Surrogate-model predictions

Q: What does estimated HSE06 give for vanadium (V, which isn't a vacancy) on C's site next to interstitial Fe in 4H-SiC (P63mc)?
A: The binding energy for (vanadium(C)–Feᵢ)⁺¹ formed from vanadium(C)⁰ + Feᵢ⁺¹ (positive means attraction) is 1.04 eV.

Q: What does ML-estimated HSE06 give for the Ag_Hf-B_Hf complex in polar orthorhombic HfO2 (remark: shallow levels aren't counted)?
A: The ε(-5/-6) referenced to the valence band edge is 5.92 eV.